1. CaMg3Mn8N8 [P-4m2, no. 115], neutral missing N atom, N-rich: ML-r2SCAN defect formation energy 1.7 eV
2. MnCr2Se6 [P-1], neutral Mn vacancy, Mn-rich: ML-r2SCAN defect formation energy 3.7 eV
3. InMg3P2 [P-3m1, no. 164], neutral missing Mg atom, Mg-rich: ML-r2SCAN+rVV10 defect formation energy 1.7 eV
4. HgScSiSm [P3, no. 143], neutral missing Hg atom, Hg-rich: ML-r2SCAN defect formation energy 1.3 eV
5. In4Na [P4/nbm, no. 125], neutral missing Na atom, Na-rich: ML-r2SCAN defect formation energy 0.9 eV
6. Cu7RhSb6 [R-3m, no. 166], neutral missing Cu atom, Cu-rich: ML-r2SCAN defect formation energy 0.1 eV
7. Hf4C3N [R-3m], neutral Hf vacancy, Hf-rich: ML-r2SCAN defect formation energy 6.5 eV
8. O2PbTh2 [P-3m1, no. 164], neutral missing Pb atom, Pb-rich: ML-r2SCAN defect formation energy 1.9 eV